# Surrogate-model predictions for real and hypothetical materials (not calculations)

We ran an ML model of the study of a defect (r2SCAN, against HSE06's band edges) on Ni on Ga's site in Sr5Ga6O14 [P21/c] (remark: further charges may be stable) and found that its defect formation energy at mid-gap under the most favorable growth conditions is 0.73 eV.
We ran ML-r2SCAN with HSE06 band edges on CuAl₂ on a Ge (111) substrate (remark: this method failed a lab check) and found that its n-type SBH is 0.63 eV.
We ran ML-r2SCAN+rVV10 on non-crystalline Ge–Se–S (16 at.% Ge, 64 at.% Se and 20 at.% S) (remark: a learned potential made the glass) and found that its mass density ρm is 3.76 g/cc.
When KTa0.25Nb0.75O3/BiYO3 on LaScO3(001) is calculated with an ML model of a dielectric-dependent hybrid + spin-orbit coupling (remark: this method failed a lab check), the hole barrier from KTa₀.₂₅Nb₀.₇₅O₃ into BiYO₃ is -0.84 eV.
When non-crystalline titanium tellurium oxide (Te/(Ti+Te) = 0.41) is calculated with ML-r2SCAN with HSE06's shift (remark: a learned potential made the glass; this method failed a lab check), the predicted Tauc optical gap is 3.64 eV.
When the Hg₀.₃₁₂₅Mg₀.₆₈₇₅Se₀.₁₂₅Te₀.₈₇₅/Cd₀.₈₇₅Mg₀.₁₂₅Te heterojunction grown on CdTe(001) is calculated with ML-HSE06 + spin-orbit coupling (remark: this method failed a lab check), the hole barrier from Hg₀.₃₁₂₅Mg₀.₆₈₇₅Se₀.₁₂₅Te₀.₈₇₅ into Cd₀.₈₇₅Mg₀.₁₂₅Te is -0.16 eV.
We ran ML-HSE06 + spin-orbit coupling on the GaSb/In₀.₇₅Al₀.₀₆₂₅Ga₀.₁₈₇₅P heterojunction grown on GaSb(001) (remark: this method failed a lab check) and found that its hole barrier from GaSb into In₀.₇₅Al₀.₀₆₂₅Ga₀.₁₈₇₅P is 0.73 eV.
When Al₁₅Co₂Bi₉P₁₂ (aluminum cobalt bismuth phosphide) [Pca2₁, orthorhombic] is calculated with ML-r2SCAN+rVV10, the predicted E_gap is 0.00 eV.
We ran ML-r2SCAN meta-GGA on CaMgVO4F [C2/c] (remark: without LO-TO splitting) and found that its highest phonon wavenumber at q = 0 (without LO–TO splitting) is 904 1/cm.
We ran ML-r2SCAN meta-GGA on non-crystalline NbZrOx (Nb:Zr = 72:28) (remark: a learned potential made the glass) and found that its low-frequency dielectric constant is 23.2.
We ran ML-r2SCAN meta-GGA on Li/V site exchange in V₃Li intermetallic [Pm3̄n, cubic] (charge: 0) and found that its ΔE for site exchange of a nearby atom pair is 0.61 eV.
We ran ML-r2SCAN meta-GGA on a (010) slab of Pd₆AuIn₅ intermetallic [Cmmm, orthorhombic] and found that its vacuum work function is 4.58 eV.
We ran ML-r2SCAN+rVV10 with HSE06 band edges on P63/mmc AuSn(0001) on P63/mmc MnTe(10-12) (remark: this method failed a lab check) and found that its n-type SBH is 0.77 eV.
When the V_{Mn}⁰ defect in PrMn₂Al₈Au₈ intermetallic [P4/mmm, tetragonal] (manganese-rich environment) is calculated with ML-r2SCAN meta-GGA, the formation energy is 0.79 eV.
When Sc₃AlC₄ (scandium aluminum carbide) [Immm, orthorhombic] is calculated with ML-HSE06 hybrid DFT, the predicted E_gap is 0.00 eV.
When Y₅Mg₂In₂Ga₄Ni(101) [P1, triclinic] is calculated with ML-r2SCAN meta-GGA, the vacuum work function is 3.50 eV.
When amorphous Si44Al36Zr20 oxynitride with 38% N is calculated with ML-r2SCAN meta-GGA (remark: a learned potential made the glass), the low-frequency dielectric constant is 10.7.
When Mn₃FeCr₂(PO₄)₆ [P1, triclinic] is calculated with ML-r2SCAN+U (remark: without LO-TO splitting), the highest phonon wavenumber at q = 0 (without LO–TO splitting) is 1205 1/cm.
We ran ML-r2SCAN and HSE06 on Tl₄BiF₇ (thallium bismuth fluoride) [C2/m, monoclinic] and found that its static relative permittivity is 24.5.
We ran ML-r2SCAN meta-GGA on Am₃B₃Sb₄S₉O₆ [Pnma, orthorhombic] and found that its effective mass of electrons is 4.7 mₑ.
We ran ML-HSE06 + spin-orbit coupling on the In₀.₂₅Al₀.₆₈₇₅Ga₀.₀₆₂₅N/In₀.₁₂₅Al₀.₃₁₂₅Ga₀.₅₆₂₅N heterojunction grown on ZnO(0001) (remark: this method failed a lab check) and found that its electron barrier from In₀.₂₅Al₀.₆₈₇₅Ga₀.₀₆₂₅N into In₀.₁₂₅Al₀.₃₁₂₅Ga₀.₅₆₂₅N is -0.10 eV.
When the V_{Br} defect in praseodymium oxybromide [P4/nmm, tetragonal] is calculated with ML-HSE06 hybrid DFT (remark: further charges may be stable; 4f levels left out), the trap level Et − Ev (0/+) is 4.33 eV.
We ran ML-r2SCAN+rVV10 with HSE06 band edges on a film of tetragonal Rb₂HgO₂ (001) on tetragonal BaTe₂ (100) and found that its hole barrier from Rb₂HgO₂ into BaTe₂ is -0.71 eV.
We ran ML-r2SCAN meta-GGA on the (102) surface of NaNbF6 [P42/mcm] and found that its ionization energy is 10.12 eV.
We ran ML-r2SCAN+rVV10 on LaHf2Bi [I-4] and found that its formation enthalpy is -0.35 eV/atom.
We ran ML-r2SCAN meta-GGA on crystalline HfMoC2 on amorphous HfSiO4 with 2 O/nm² between them (remark: a learned potential made the glass; this method failed a lab check) and found that its effective work function (EWF) is 4.62 eV.
When non-crystalline SiN (atomic ratio Si:N = 81:19, ρ = 2.615 g/cm³) is calculated with ML-r2SCAN+rVV10 (remark: a learned potential made the glass), the formation energy is -0.10 eV/atom.
When the Si₀.₅Ge₀.₅/GaP heterojunction grown on Si₀.₂₅Ge₀.₇₅(001) is calculated with ML-HSE06 + spin-orbit coupling (remark: this method failed a lab check), the electron barrier from Si₀.₅Ge₀.₅ into GaP is 0.17 eV.
We ran ML-r2SCAN+rVV10 with HSE06 band edges on the Rh (111)/1L phosphorene contact (remark: this method failed a lab check) and found that its n-type SBH is 0.48 eV.
We ran ML-r2SCAN+rVV10 with HSE06 band edges on a film of cubic RbAu (100) on cubic C (110) and found that its hole barrier from RbAu into C is 1.05 eV.
We ran ML-r2SCAN+rVV10 with HSE06 band edges on SrMoO₄ (001) covered by Cu (001) and found that its n-type SBH is 0.80 eV.
We ran ML-r2SCAN meta-GGA on Ba₄TiGa₂O₉ (barium titanium gallium oxide) [P1, triclinic] and found that its effective mass (holes) is 12.3 mₑ.